All values below are estimates from a machine-learned model of what the named method would give, not calculations or measurements. Some random noise has been added.

Turning to the cobalt interstitial placed at the Sc₅Pb₃ (relaxed from COD 2310215)-on-Ge (100) interface (remark: an idealized interface), the ML-estimated r²SCAN interfacial segregation energy (energy at the preferred interface site, taking the semiconductor interior as zero) amounts to -2.3 eV.
Within ML-estimated r2SCAN+rVV10, the work of separation (relaxed separated slabs minus the joined interface, per unit area, with the impurity on its preferred side) for the Ir (111)/SrO (110) interface after the addition of chlorine at a coverage of 2/3 ML (remark: this method failed a lab check: a work of adhesion's change between two substrates) comes to 1.2 J/m^2.
Turning to the vacancy-centred Al2V cluster in diamond-cubic Ge after capturing an interstitial sodium atom (remark: all defects neutral), the ML-estimated HSE interstitial-to-cluster binding energy amounts to 1.20 eV.
Our ML-estimated HSE estimate of the E$_b$ for neutral pair from neutral constituents (> 0 is attractive) for As incorporated on the O sublattice neighboring Cl incorporated on the O sublattice in anatase titania (I4$_1$/amd) is about 2.4 eV.
This section concerns a complex of a boron interstitial defect and a carbon interstitial defect ($\mathrm{B_{i}}$–$\mathrm{C_{i}}$) in θ-Al$_2$O$_3$, whose binding energy E$_b$ (> 0 is attractive) for neutral defects in ML-estimated HSE is 5.23 eV.
We consider La (111) bonded to HfC (001) with titanium at 1.71 monolayer coverage in between (remark: this method has passed no lab check, and failed one on pairs that react), for which the ML-estimated r2SCAN+rVV10 relaxed work of separation (cost per unit area of detaching the film, with the impurity on the more favourable face) is 2.83 J/m^2.
System: the Mo–Cu complex (Mo$_\text{i}$–Cu$_\text{Si}$) in diamond cubic Si (Fd-3m, #227); functional: ML-estimated HSE; binding energy (positive if they attract) (between neutral defects): 2.2 eV.
At the ML-estimated r²SCAN level, the segregation energy (energy change on moving the dopant from inside the semiconductor to its most stable interface site) for nitrogen occupying one Si site at the interface between Zr₅Ge₃ and SiGe (110) (remark: an idealized interface) is about -4.17 eV.
The value we adopt for the ML-estimated HSE interstitial binding energy (relative to the existing neutral cluster and a distant neutral interstitial, positive if bound) of the defect in diamond-cubic Ge (Fd-3m) made by adding an interstitial sulfur atom to a dopant-vacancy complex of composition Sn3V is about 2.82 eV.
